(112̄0)-oriented Rb₂MnF₆ surface [#186], from the bulk band edges by ML-r2SCAN+U → ionization potential 8.93 eV
(010)-oriented Mg₄Se₃ surface [#58], from the bulk band edges by ML-hybrid DFT (HSE06) → ionization potential 4.42 eV
(100)-oriented TlBrCl₄ surface [#15], from the bulk band edges by ML-r2SCAN+rVV10 → ionization potential 7.50 eV
CsNiPO4·H2O [Pmn21], (010) surface, from the bulk band edges by ML-r2SCAN+U → ionization potential 4.65 eV
(100)-oriented AgMnO₂ surface [#12], from the bulk band edges by ML-r2SCAN+U → ionization potential 5.08 eV
SrCuSi4O10 [P4/ncc], (100) surface, from the bulk band edges by ML-DFT (r2SCAN) → ionization potential 6.84 eV
(120)-oriented Ag₂SnGeO₄ surface [#31], from the bulk band edges by ML-DFT (r2SCAN) → ionization potential 5.64 eV
SrZrVO5 [C2/c], (11-1) surface, from the bulk band edges by ML-r2SCAN+U → ionization potential 4.35 eV
(100)-oriented spinel ZnRh₂O₄ surface, from the bulk band edges by ML-hybrid DFT (HSE06) → ionization potential 5.71 eV
(010)-oriented LuGaN₂ surface [#26], from the bulk band edges by ML-DFT (r2SCAN) → ionization potential 4.14 eV
(11̄2)-oriented PdPtTi₄Sn₁₄O₄₀ surface [#2], from the bulk band edges by ML-DFT (r2SCAN) → ionization potential 7.42 eV
(100)-oriented GeO₂ surface [#15], from the bulk band edges by ML-DFT (r2SCAN) → ionization potential 8.98 eV
(110)-oriented HfGe₂O₆ surface [#15], from the bulk band edges by ML-hybrid DFT (HSE06) → ionization potential 8.68 eV
(110)-oriented GdAl₂₂Si₆BO₄₈ surface [#6], from the bulk band edges by ML-hybrid DFT (HSE06) → ionization potential 8.48 eV
CrS3 [P21/m], (001) surface, from the bulk band edges by ML-hybrid DFT (HSE06) → ionization potential 5.71 eV
AlO(NO3) [Cmcm], (131) surface, from the bulk band edges by ML-DFT (r2SCAN) → ionization potential 8.12 eV
(010)-oriented GdTaO₄ surface [#15], from the bulk band edges by ML-hybrid DFT (HSE06) → ionization potential 8.46 eV
(201)-oriented BiGaS₃ surface [#62], from the bulk band edges by ML-hybrid DFT (HSE06) → ionization potential 6.53 eV
Mg8ZnN6 [P63/mcm], (10-10) surface, from the bulk band edges by ML-hybrid DFT (HSE06) → ionization potential 4.64 eV
(0001)-oriented Ra₅Ta₄O₁₅ surface [#165], from the bulk band edges by ML-DFT (r2SCAN) → ionization potential 4.99 eV
(102)-oriented Cd₃P₂Se₈ surface [#118], from the bulk band edges by ML-DFT (r2SCAN) → ionization potential 5.93 eV
AcVO4 [I41/amd], (100) surface, from the bulk band edges by ML-hybrid DFT (HSE06) → ionization potential 8.28 eV
InAl3Sb4 [P-43m], (210) surface, from the bulk band edges by ML-r2SCAN+rVV10 → ionization potential 4.91 eV
(010)-oriented RbGa₂Br₇ surface [#14], from the bulk band edges by ML-r2SCAN+rVV10 → ionization potential 7.27 eV
Ba3TaAsO8 [P-3], (0001) surface, from the bulk band edges by ML-DFT (r2SCAN) → ionization potential 4.33 eV
(041)-oriented Ho₃GaS₆ surface [#36], from the bulk band edges by ML-r2SCAN+rVV10 (remark: 4f levels left out) → ionization potential 6.27 eV
LiCrGeO4 [Imma], (110) surface, from the bulk band edges by ML-hybrid DFT (HSE06) → ionization potential 6.82 eV
(100)-oriented LaSbO₃ surface [#62], from the bulk band edges by ML-DFT (r2SCAN) → ionization potential 5.24 eV
(101)-oriented Fe₂MnTeO₆ surface [#87], from the bulk band edges by ML-r2SCAN+U → ionization potential 4.98 eV
(010)-oriented BaCd₂S₃ surface [#43], from the bulk band edges by ML-DFT (r2SCAN) → ionization potential 5.58 eV
(010)-oriented MgSc₂O₄ surface [#36], from the bulk band edges by ML-hybrid DFT (HSE06) → ionization potential 7.49 eV
(101̄1)-oriented CaSr₂N₂ surface [#164], from the bulk band edges by ML-DFT (r2SCAN) → ionization potential 2.08 eV